However they are worded, all statements below give machine-learned estimates of the named method's results, not calculations or measurements. Some random noise has been added.

Evaluating the pair binding strength (energy by which the neutral pair lies below its separate neutral constituents) for a vacant Si site with a single Ge atom replacing Si as its nearest neighbour in HfSiO4 (I41/amd) with surrogate HSE06 gives -0.8 eV.
With exchange and correlation described by surrogate HSE06, the stepwise interstitial binding energy for an interstitial N atom added to a dopant-vacancy complex of composition PV in Ge (Fd-3m) (remark: all defects neutral) is about 3.3 eV.
Checked the surrogate r2SCAN dopant segregation energy (best interface site relative to the semiconductor interior, negative if the interface is preferred) for an interstitial Li atom at the buried interface of TiSb-covered SiGe(001) (remark: an idealized interface) and got -0.57 eV.
Note that the surrogate HSE06 pair binding energy (energy of the isolated neutral defects minus that of the neutral pair) for a single Sn atom replacing Si and interstitial Pt side by side in Si3N4 (P63/m) is about 0.67 eV.
In surrogate HSE06, the neutral complex binding energy associated with substitutional Se on the Ge site immediately neighbouring one Cr atom in an interstitial position in Ge (Fd-3m) is 1.54 eV.
If you need the attachment energy (one extra neutral interstitial joining a neutral cluster, positive if bound) for the Ni interstitial added to the CV cluster in silicon, surrogate HSE06 gives 3.6 eV.
Checked the surrogate r2SCAN+rVV10 relaxed work of separation (impurity left on the energetically preferred surface) for NiAl(110)/B-ended aluminium diboride-type ZrB2(0001) with 11.5 atoms/nm² of F between film and substrate (remark: this method has passed no lab check, and failed one on pairs that react) and got about 1.60 J/m².
With exchange and correlation described by surrogate HSE06, the defect-pair binding energy (all species neutral, positive for attraction) for the nearest-neighbour pair of the F_i defect and Mn substituting for Al in AlAs (F-43m) is about 0.95 eV.
Result for Y substituting for Ge directly beside one Mo atom in an interstitial position in quartz-type GeO2, surrogate HSE06 level, pair stabilization energy (energy saved by combining two neutral defects into a neutral complex): 6.0 eV.
With the surrogate HSE06 functional, the neutral-pair binding energy for a defect pair in InGaAs2 with substitutional Sb on the As site next to Se on the As sublattice works out to about 0.5 eV.
For the Au adatom and a single Sc adatom in adjacent positions in the monolayer MoSe2 lattice, the neutral binding energy (referenced to the two isolated neutral defects, positive if pairing is favoured) expected from surrogate HSE06 is about 3.3 eV.
If you need the pairing energy (isolated neutral defects minus neutral pair, positive if bound) for the Se vacancy directly beside one Mo atom in place of a host Zn atom in ZnSe (F-43m), surrogate HSE06 gives 0.74 eV.
Next is In at a site normally held by Ti as a nearest neighbour of an extra Cr atom between lattice sites in anatase TiO2, where surrogate HSE06 puts the pair dissociation energy (energy needed to split the neutral pair into isolated neutral defects) at 3.55 eV.
If you need the neutral-pair binding energy for Bi at a site normally held by Si directly beside substitutional Y on the Ge site in SiGe, ordered as zinc blende (the real alloy is random), surrogate HSE06 gives 2.2 eV.
Our surrogate HSE06 estimate of the pair binding energy (neutral charge states, negative if unbound) for a vacant Ge site and W on the Si sublattice in adjacent positions in the SiGe, ordered as zinc blende (the real alloy is random) lattice is 2.24 eV.
Turning to the Y/Si(001) heterointerface hosting an extra Co atom between lattice sites (remark: an idealized interface), the surrogate r2SCAN segregation energy (negative when the best interface site is more stable than a site inside the semiconductor) amounts to -2.59 eV.
For a system consisting of the 1NN complex of Sr on the Ga sublattice with a single Ti interstitial in Ga2O3, the surrogate HSE06 pair binding energy (energy of the isolated neutral defects minus that of the neutral pair) is about 5.14 eV.
